Approximate values: calculated results with some random noise added.

[approximate r²SCAN with HSE06 band edges] The Schottky barrier to the valence band for the SiGe (100)/Y3Si5 interface is 0.55 eV.
For a nearest-neighbor Hf_Al–Hf_Al pair in α-Al2O3, the transition level ε(0/+) measured from the VBM expected from approximate r2SCAN is about 5.19 eV.
Checked the approximate r²SCAN with HSE06 band edges Schottky barrier to the valence band for the H-terminated diamond (111)/MoIr interface (remark: this method failed its lab check) and got 0.5 eV.
The entry for the Zr3Pt/amorphous SiO2 interface (remark: a learned potential made the glass) records the approximate r2SCAN unrelaxed interfacial separation energy per unit area as 3.22 J/m².
Within the approximate r2SCAN approximation, the Em (3D) for Si diffusing interstitially in Cu2O (Pn-3m, no. 224, cuprite, charge state 0) (remark: The search reached its limit of time before it had tried every likely hop, so a lower path is likelier than usual; The lowest form's or the saddle's largest moves, in the smaller cell and then in HSE06, add up to over 0.8 Å, so HSE06's value is less sure) takes the value 2.1 eV.
Method: approximate r2SCAN; property: segregation energy from bulk Si0.75Ge0.25; structure: Cu as an interstitial at the interface of Si on Si0.75Ge0.25(001) (0.83×10¹⁴ per cm²) (remark: the alloy is an ordered stand-in); value: -0.06 eV.
With approximate HSE06, the binding energy of the complex (energy cost of separating the pair) for neutral pair from neutral constituents for a nearest-neighbor La_Zr–Sr_Hf pair in ordered Hf0.5Zr0.5O2 (Pc, no. 7, ordered alloy) is 0.41 eV.
For a nearest-neighbor C_N–C_N pair in wurtzite GaN (P6_3mc, no. 186), approximate HSE06 gives the binding energy of the complex (energy cost of separating the pair) for EF at the CBM as about -0.38 eV.
In the case of a nearest-neighbor F_O–F_O pair in wurtzite BeO, the metastable transition level ε(2-/-) measured from the VBM from approximate HSE06 is about 8.20 eV.
If you need the valence band offset of Si with respect to Si0.40625Ge0.59375 for Si/Si0.40625Ge0.59375 on Si0.75Ge0.25(001), approximate HSE06 + spin-orbit coupling gives about -0.48 eV.
